Estimated by a model fitted to DFT

Q: What does ML-DFT (r2SCAN) give for vacancy-assisted diffusion of substitutional Sc on C sites in 3C-SiC in F-43m, #216 (-1 charge state)?
A: The migration barrier is 4.85 eV.

Task: estimate the ML-DFT (r2SCAN) result for diffusion of interstitial Cu in wurtzite BeO in P6_3mc, #186 (-1 charge state).
Answer: migration barrier 0.78 eV

Q: What does estimated hybrid DFT (HSE06) give for diffusion of interstitial Br in hexagonal La2O3 in P-3m1, #164 (-1 charge state)?
A: The migration barrier is 0.86 eV.

Q: What does ML-predicted hybrid DFT (HSE06) give for vacancy-assisted diffusion of substitutional Ca on Zr sites in tetragonal ZrO2 in P4_2/nmc, #137 (-6 charge state)?
A: The migration barrier is 2.95 eV.

Task: estimate the surrogate hybrid DFT (HSE06) result for diffusion of interstitial W in bulk 2H-MoS2 in P6_3/mmc, #194 (+2 charge state).
Answer: migration barrier 1.3 eV

Q: What does ML-estimated hybrid DFT (HSE06) give for diffusion of interstitial Sn in ZnSe (+1 charge state)?
A: The migration barrier is 0.81 eV.

Task: estimate the ML-predicted DFT (r2SCAN) result for vacancy-assisted diffusion of substitutional I on N sites in β-Si3N4 in P6_3/m, #176 (+3 charge state).
Answer: migration barrier 4.93 eV

Task: estimate the ML-DFT (r2SCAN) result for Br migration by the interstitial mechanism in SiO2 in P3221 (α-quartz, charge +1).
Answer: migration barrier 0.56 eV

Q: What does ML-DFT (r2SCAN) give for Al migration by the vacancy mechanism in CoSi2 in Fm-3m (fluorite-type, on Si's site, paired with a vacancy of Si)?
A: The migration barrier is 2.02 eV.

Q: What does surrogate DFT (r2SCAN) give for Ru migration by the vacancy mechanism in Si in Fd-3m (diamond-cubic, on Si's site, paired with a vacancy of Si, charge 0)?
A: The migration barrier is 1.8 eV.

Task: estimate the ML-predicted hybrid DFT (HSE06) result for diffusion of interstitial Ge in β-Ga2O3 in C2/m, #12 (neutral).
Answer: migration barrier 0.61 eV

Task: estimate the estimated hybrid DFT (HSE06) result for diffusion of interstitial Co in zinc-blende ZnS in F-43m, #216 (+2 charge state).
Answer: migration barrier 0.52 eV

Task: estimate the ML-estimated DFT (r2SCAN) result for diffusion of interstitial Ag in monoclinic HfO2 in P2_1/c, #14 (neutral).
Answer: migration barrier 2.08 eV

Q: What does surrogate hybrid DFT (HSE06) give for diffusion of interstitial Cl in bixbyite Y2O3 in Ia-3, #206 (-1 charge state)?
A: The migration barrier is 1.54 eV.

Q: What does ML-DFT (r2SCAN) give for diffusion of interstitial H in rutile SnO2 in P4_2/mnm, #136 (-1 charge state)?
A: The migration barrier is 0.68 eV.

Task: estimate the ML-predicted DFT (r2SCAN) result for vacancy-assisted diffusion of substitutional C on P sites in InP (+2 charge state).
Answer: migration barrier 2.23 eV

Q: What does ML-predicted DFT (r2SCAN) give for Sc migration by the vacancy mechanism in CdTe in F-43m (zinc-blende, on Cd's site, paired with a vacancy of Cd, charge -1)?
A: The migration barrier is 1.19 eV.

Q: What does estimated DFT (r2SCAN) give for diffusion of interstitial P in anatase TiO2 in I4_1/amd, #141 (+3 charge state)?
A: The migration barrier is 1.73 eV.

Task: estimate the ML-predicted DFT (r2SCAN) result for Fe migration by the interstitial mechanism in In2O3 in Ia-3 (bixbyite, charge 0).
Answer: migration barrier 0.82 eV

Task: estimate the ML-estimated DFT (r2SCAN) result for diffusion of interstitial As in bulk 2H-WSe2 in P6_3/mmc, #194 (neutral).
Answer: migration barrier 0.98 eV

Task: estimate the surrogate DFT (r2SCAN) result for diffusion of interstitial Ge in MgO (+4 charge state).
Answer: migration barrier 2.54 eV

Task: estimate the estimated hybrid DFT (HSE06) result for diffusion of interstitial Mo in cuprite Cu2O in Pn-3m, #224 (+4 charge state).
Answer: migration barrier 1.16 eV

Task: estimate the surrogate DFT (r2SCAN) result for diffusion of interstitial Pt in rhombohedral YOF in R-3m, #166 (neutral).
Answer: migration barrier 1.45 eV

Q: What does ML-predicted DFT (r2SCAN) give for vacancy-assisted diffusion of substitutional Li on Ga sites in GaP (-5 charge state)?
A: The migration barrier is 1.84 eV.